Properties predicted by machine learning for real and hypothetical materials:

We ran ML-DFT-r2SCAN on YTaRu2 in P4/mmm and found that its lead of parallel spins over the best other order is -1 meV per magnetic atom.
We ran ML-DFT-r2SCAN on Fe3CrS2 in Fmm2 and found that its volume is 14.2 Å³/atom.
When Rh4InLiO8 in F-43m is calculated with ML-DFT-r2SCAN, the estimated least direct gap is 1.04 eV.
We ran ML-DFT-r2SCAN on Rh2Ni3Sr in Cmmm and found that its sunlight absorbed by an opaque piece is 32.1 %.
We ran ML-DFT-r2SCAN on Hg3Rb2S4 in Ibam and found that its electron polaron mass is 0.48 m_e.
When InRbCs2Cl6 in Fm-3m is calculated with ML-r2SCAN+rVV10 shifted to the HSE06 gap, the direct absorption at 589 nm is 0.0 per μm.
We ran ML-DFT-r2SCAN on LiHC2O2 in P-1 and found that its distance to the next valence band is 0.086 eV.
We ran ML-DFT-HSE06 on Rb7SSi8 in Pa-3 and found that its estimated least direct gap is 2.10 eV.
When Pd3Mn2Li in P2/m is calculated with ML-DFT-r2SCAN, the hydrostatic bulk modulus is 121 GPa.
When Sc4SiC2 in Cmcm is calculated with ML-r2SCAN+rVV10, the Young's modulus is 196 GPa.
We ran ML-DFT-r2SCAN on TiZr2Pb3O9 in Cm and found that its mean longitudinal polar phonon is 57.4 meV.
When GaSc12O20 in I23 is calculated with ML-DFT-r2SCAN, the daylight through a 10 nm film is 95 %.